Learned estimates of DFT results for possibly hypothetical materials (not calculations).

[ML-r²SCAN] Ru-Au-Pt compound RuAuPt (space group P3m1, trigonal): plasma energy ħω_p = 6.5 eV
[ML-r²SCAN] Sc₃LuO₆ (scandium lutetium oxide) (space group P2₁2₁2, orthorhombic), temperature: 300: κL (avg., isotopically pure, 300 K, r2SCAN-BTE) = 5 W m⁻¹ K⁻¹
[ML-r²SCAN+rVV10 with HSE06 band edges] F-43m GaP(100) on F-43m InAs(110): valence band offset ΔEv (positive if lower in InAs) = -0.3 eV
[an ML model of a dielectric-dependent hybrid + SOC] Y₀.₅Bi₀.₅ScO₃/Ba₀.₅Sr₀.₅TiO₃ heterojunction, (001) orientation, at the in-plane lattice constant of NaTaO₃ (remark: this method failed a lab check): valence band offset ΔEv (positive if lower in Ba₀.₅Sr₀.₅TiO₃) = 0.8 eV
[ML-DD-RSH-CAM] InGa₃O₆ (indium gallium oxide) (space group P1̄, triclinic), Cr_Ga (remark: further charges may be stable): (+/0) charge transition level above the VBM = 2.8 eV
[ML-r²SCAN] Ba₂Re₆Se₁₁ (barium rhenium selenide) (space group R3̄c, rhombohedral): shear modulus = 25 GPa
[ML-r²SCAN+rVV10] CsHoTe₂ (cesium holmium telluride) (space group P6₃/mmc, hexagonal): κL (avg., isotopically pure, 300 K, r2SCAN-BTE) = 2.2 W m⁻¹ K⁻¹
[ML-r²SCAN+U] Sr₇Ti₆MnIrO₂₁ (space group P2₁2₁2₁, orthorhombic) (remark: without LO-TO splitting): ω_max(Γ) = 824 cm⁻¹
[an ML model of the study of adsorption in HSE06 (starting from r²SCAN's structures)] PrScSiO₅ (space group C2/c, monoclinic), (1 0 0) slab: adsorption energy E_ads of NH₃ calculated with the HSE06 hybrid functional = -0.8 eV
[ML-r²SCAN] crystalline V₃ScN₄ on top of amorphous Al₂O₃ (remark: a learned potential made the glass): unrelaxed work of separation = 1.3 J/m2
[ML-r²SCAN] KRb₂ScP₂ (potassium rubidium scandium phosphide) (space group Cmc2₁, orthorhombic), (2 2 1) slab: valence band maximum below the vacuum level = 2.2 eV
[ML-HSE06 + SOC] In₀.₆₂₅Ga₀.₃₇₅As₀.₂₅P₀.₇₅/AlGaP (Al content 93.75%) heterojunction, (110) orientation, at the in-plane lattice constant of GaAs (remark: this method failed a lab check): conduction band offset ΔEc (positive if lower in In₀.₆₂₅Ga₀.₃₇₅As₀.₂₅P₀.₇₅) = -0.1 eV
[ML-r²SCAN+rVV10] W2SiO6 (space group P-3m1): estimated bandgap = 0.8 eV
[ML-r²SCAN] Sr-Rh-Be-Sn compound Sr₂Rh₃BeSn₄ (space group P4̄m2, tetragonal): plasma energy ħω_p = 4.2 eV
[ML-r²SCAN] La-Ga compound La₂Ga₇ (space group Cm, monoclinic), (0 1 0) slab: γ_surf = 0.9 J/m2
[ML-r²SCAN] BaAg2As2 (space group I4/mmm): enthalpy of formation = -0.6 eV atom⁻¹
[ML-r²SCAN] KGaGe₃S₈ (space group P1̄, triclinic): enthalpy of formation = -0.7 eV atom⁻¹
[ML-r²SCAN with HSE06 band edges] Au3Cu on 4H-SiC(0001) (remark: this method failed a lab check): n-type SBH = 1.7 eV
[ML-r²SCAN with HSE06 band edges] AlPuO₃ (aluminum plutonium oxide) (space group Pm3̄m, cubic), Pu_O (remark: further charges may be stable): (0/−) charge transition level above the VBM = 2.3 eV
[ML-RPBE] Co-Pd-Ga-Al compound Co₃Pd₂Ga₄Al (space group P4/mmm, tetragonal), (1 1 0) slab: DFT (RPBE) adsorption energy for N* = 0.1 eV
[ML-r²SCAN+rVV10] Y₄Ag₈Te₇S₃ (space group P1̄, triclinic): valence-band hole effective mass = 0.5 mₑ
[ML-r²SCAN] Co₂MgTiO₆ (cobalt magnesium titanium oxide) (space group R3, rhombohedral) (remark: without LO-TO splitting): ω_max(Γ) = 720 cm⁻¹
[ML-r²SCAN on a learned potential's paths] La₂Zn₃InFe₉Ni (space group P2₁/m, monoclinic), lanthanum vacancy (V_La) diffusion, path: the easiest: barrier height for migration = 1.4 eV
[ML-r²SCAN] Ba2GeO4 (space group Fddd), (111) surface, from the bulk band edges: valence band maximum below the vacuum level = 3.9 eV